Machine-learning estimates, not calculations

## antiperovskite Ti3InN(100) with a fcc Ag(110) overlayer
estimated r2SCAN+rVV10 results
ideal work of separation (W_sep): 2.23 J/m²

## cubic SrCl2(110) with a cubic Mo3Si(100) overlayer
estimated r2SCAN+rVV10 results
remark: this method failed a lab check: work of separation
ideal work of separation (W_sep): 0.88 J/m²

## hexagonal CdS(11-20) with an orthorhombic Ti6Ge5(110) overlayer
estimated r2SCAN+rVV10 results
remark: this method failed a lab check: work of separation
ideal work of separation (W_sep): 1.77 J/m²

## I4/mmm MoSi2(001) on Pm-3m MgAg(100)
estimated r2SCAN+rVV10 results
ideal work of separation (W_sep): 2.76 J/m²

## zinc-blende AlSb(110) with a tetragonal Mn2Au(001) overlayer
estimated r2SCAN+rVV10 results
remark: this method failed a lab check: work of separation
ideal work of separation (W_sep): 2.04 J/m²

## monoclinic In2Ge2O7(010) with a rhombohedral RbLaSe2(0001) overlayer
estimated r2SCAN+rVV10 results
ideal work of separation (W_sep): 0.59 J/m²

## orthorhombic Sc2S3(001) with an orthorhombic BaZnF4(010) overlayer
estimated r2SCAN+rVV10 results
ideal work of separation (W_sep): 0.83 J/m²

## trigonal BeF2(10-11) with a cubic MgSe2(110) overlayer
estimated r2SCAN+rVV10 results
ideal work of separation (W_sep): 1.03 J/m²

## tetragonal Sr4P2O(110) with a hexagonal FeSn(20-21) overlayer
estimated r2SCAN+rVV10 results
remark: this method failed a lab check: work of separation
ideal work of separation (W_sep): 0.85 J/m²

## cubic CuCl(100) with a rhombohedral HgIn(01-12) overlayer
estimated r2SCAN+rVV10 results
remark: this method failed a lab check: work of separation
ideal work of separation (W_sep): 0.82 J/m²

## fcc Pt(100) with a cubic ScPt(110) overlayer
estimated r2SCAN+rVV10 results
ideal work of separation (W_sep): 4.81 J/m²

## orthorhombic Ag2BaSnS4(001) with a rock-salt GdSb(100) overlayer
estimated r2SCAN+rVV10 results
remark: this method failed a lab check: work of separation
ideal work of separation (W_sep): 0.77 J/m²

## rhombohedral Bi(0001) with a cubic Fe4N(100) overlayer
estimated r2SCAN+rVV10 results
ideal work of separation (W_sep): 1.76 J/m²

## stannite Ag2ZnSnS4(110) with a tetragonal Sm2O2Te(103) overlayer
estimated r2SCAN+rVV10 results
ideal work of separation (W_sep): 0.68 J/m²

## α-BaCu2S2(100) with a bcc V(110) overlayer
estimated r2SCAN+rVV10 results
remark: this method failed a lab check: work of separation
ideal work of separation (W_sep): 3.36 J/m²

## cubic CsCl(110) with a WC-type ZrTe(10-10) overlayer
estimated r2SCAN+rVV10 results
remark: this method failed a lab check: work of separation
ideal work of separation (W_sep): 0.25 J/m²